Estimates from a network trained on simulations for real and hypothetical materials (not first-principles results).

[an ML model of a dielectric-dependent hybrid + SOC] interface of β-AlInxGa1−xO3 (x = 0.5) with β-AlInxGa1−xO3 (x = 0.25) grown on β-Ga2O3(001) (remark: this method failed a lab check): CBM of β-AlIn0.25Ga0.75O3 relative to β-AlIn0.5Ga0.5O3 = 0.41 eV